Crystal, Method, Unrelaxed work of separation W_sep [J/m²]
Rh(110)–ML GeSe interface, ML-r²SCAN+rVV10, 4.5